According to ML-r2SCAN meta-GGA, CaLa3MgInGa in I4mm has an elastic constant (C44) of 25.9 GPa.
At the ML-r2SCAN+rVV10 level, orthorhombic Tl3P11 in Pbcn shows an elastic constant (C44) of 11.6 GPa.
At the ML-r2SCAN meta-GGA level, tetragonal La2Cu2Ge in P4/mbm shows an elastic constant (C44) of 25.8 GPa.
According to ML-r2SCAN meta-GGA, tetragonal Pd5ZnB2 in P42/nnm has an elastic constant (C44) of 60.0 GPa.
At the ML-r2SCAN meta-GGA level, rhombohedral Rb3Pt2O6 in R-3 shows an elastic constant (C44) of 19.3 GPa.
At the ML-r2SCAN+U level, Zn2Ni(AsO4)2 in P1 shows an elastic constant (C44) of 40.6 GPa.
According to ML-r2SCAN meta-GGA, orthorhombic Mg22Sc31Pt16 in C222 has an elastic constant (C44) of 36.5 GPa.
According to ML-r2SCAN meta-GGA, ErCo2B2 in Fd-3m has an elastic constant (C44) of 119.2 GPa.
According to ML-r2SCAN+U, monoclinic Mn2Ge(As2O7)2 in C2/c has an elastic constant (C44) of 43.7 GPa.
At the ML-r2SCAN meta-GGA level, orthorhombic Co2Sn in Pnma shows an elastic constant (C44) of 60.4 GPa.
According to ML-r2SCAN meta-GGA, ZrAuY in P-6m2 has an elastic constant (C44) of 34.3 GPa.
At the ML-r2SCAN meta-GGA level, CrPt6Pd5 in C2/m shows an elastic constant (C44) of 80.9 GPa.